amorphous Si52Al38Sr10 oxide by ML-r2SCAN meta-GGA (remark: a learned potential made the glass) => formation energy per atom -3.05 eV/atom
melt-quenched amorphous As$_{30}$Sb$_{10}$S$_{60}$ by ML-r2SCAN+D3 (remark: a learned potential made the glass) => formation energy per atom -0.09 eV/atom